Estimated by a model fitted to DFT

- film of Nb2AlC(0001) on Nb3Pt(100): surrogate r2SCAN+rVV10 work of separation (WoS) 5.3 J m-2
- film of Mg3Sb2(01-11) on Mg2Sn(111): surrogate r2SCAN+rVV10 work of separation (WoS) 0.5 J m-2
- Y(0001) on VB(111) (CrB structure): surrogate r2SCAN+rVV10 (remark: this method has passed no lab check, and failed one on pairs that react) interfacial cleavage energy 3.5 J m-2
- Pm-3m Cu3Au(111) on Immm CsS(010): surrogate r2SCAN+rVV10 (remark: this method failed a lab check: work of separation) work of separation (WoS) 0.8 J m-2